crystal; theory; remark; electron barrier [eV]
1L MoSe₂ in contact with AuIn₂ (111); ML-r²SCAN+rVV10 with HSE06 band edges; this method failed a lab check; 0.61
1L phosphorene in contact with CoSi₂ (111); ML-r²SCAN+rVV10 with HSE06 band edges; this method failed a lab check; 0.56